Please note that all values here are machine-learned estimates of the indicated method's results, not actual calculations or measurements. Some random noise has been added.

The estimated r2SCAN+rVV10 data give the separation energy per unit area (after relaxation, impurity kept on the side that minimizes the energy) for Pd(111)/PdCoO2(01-12) (delafossite structure) with nitrogen at a coverage of 0.88 ML between film and substrate (remark: this method has passed no lab check, and failed one on pairs that react) as 0.4 J/m².
Using estimated hybrid DFT (HSE06), we find that the E_bind (neutral pair from neutral constituents, positive = bound) for Be on Ge's site next to Na on Ge's site in zinc-blende SiGe (F-43m, an ordered alloy) is 1.3 eV.
We report the estimated DFT (r2SCAN) interface segregation energy for an interstitial oxygen atom located at the Si(001)/RhBi boundary (remark: an idealized interface) as about -0.8 eV.
With the estimated hybrid DFT (HSE06) functional, the binding energy (positive = bound) for neutral pair from neutral constituents for a fluorine–carbon defect pair (F<sub>i</sub>–C<sub>i</sub>) in monoclinic zirconium oxide works out to 2.4 eV.
The estimated DFT (r2SCAN) value of the separation energy per unit area (after relaxation, impurity kept on the side that minimizes the energy) for the Au(111)/RuO2(100) (rutile structure) interface after the addition of a sheet density of 9.3e14 hydrogen atoms per cm² (remark: not checked against measurements) is 0.0 J/m².
For a system consisting of interstitial Nb next to interstitial Ni in zinc-blende ZnSe (F-43m), the estimated hybrid DFT (HSE06) pair binding energy (positive means attraction) for neutral pair from neutral constituents is 1.4 eV.
The estimated DFT (r2SCAN) functional places the minimum segregation energy (interface minus semiconductor interior, at the most favourable site) for an interface between Sn (white tin) and Ge(111) containing a substitutional boron atom (remark: an idealized interface) at -0.32 eV.
The table lists the estimated hybrid DFT (HSE06) stepwise interstitial binding energy for an extra tungsten atom between lattice sites attached to a dopant-vacancy complex of composition Al3V in Si-I (remark: all defects neutral) as 2.91 eV.
Applied to a Be–S defect pair (Be_Si–S_i) in zinc blende Si0.5Ge0.5 (ordered alloy structure), estimated hybrid DFT (HSE06) gives the pair binding energy (positive means attraction) for neutral defects as 1.76 eV.
Estimated r2SCAN+rVV10 interfacial work of separation (both surfaces relaxed, impurity retained by the one that binds it more strongly) for Bi(0001) deposited over 0.57 ML of chlorine on YOF(0001) (rhombohedral oxyfluoride structure) (remark: this method failed a lab check: a work of adhesion's change between two substrates): 0.4 J/m².
At the estimated hybrid DFT (HSE06) level, the stepwise interstitial binding energy for tantalum at an interstitial site held at the vacancy-dopant cluster Mg4V in diamond-cubic Ge (No. 227) (remark: all defects neutral) is 2.5 eV.
Our estimated DFT (r2SCAN) estimate of the segregation energy (dopant energy at the best interface site minus that inside the semiconductor) for one boron atom in an interstitial position placed at the YZn (relaxed from COD 1541248)-on-Si(110) interface (remark: an idealized interface) is -3.5 eV.
The table lists the estimated DFT (r2SCAN) interfacial dopant segregation energy for substitutional gallium on the Si site at the V2C/Si(001) interface (remark: an idealized interface) as about -1.2 eV.
Our estimated r2SCAN+rVV10 estimate of the relaxed separation energy per unit area for Sc-ended ScB2(0001) (aluminium diboride structure) covered first with magnesium at an areal density of 11.7 nm^-2 and then with Sn(100) (remark: this method has passed no lab check, and failed one on pairs that react) is about 1.6 J/m².
When a vacancy left by a missing Mo atom directly beside a single boron atom replacing Mo in MoS2 monolayer is treated with estimated hybrid DFT (HSE06), the pair dissociation energy (energy needed to split the neutral pair into isolated neutral defects) is about 1.6 eV.
We report the estimated hybrid DFT (HSE06) binding energy (positive if they attract) (between neutral defects) for a vacancy of O next to S on O's site in Cu2O (Pn-3m) as 0.11 eV.
At the estimated hybrid DFT (HSE06) level, the binding energy (positive if they attract) (between neutral defects) for the complex formed by the H interstitial and the Mn interstitial in tungstenite (tungsten disulphide) (P63/mmc, hexagonal) is 1.4 eV.
Within estimated DFT (r2SCAN), the minimum segregation energy (interface minus semiconductor interior, at the most favourable site) for the LaGa2/Si(001) interface with an extra tungsten atom between lattice sites (remark: an idealized interface) comes to about -1.9 eV.
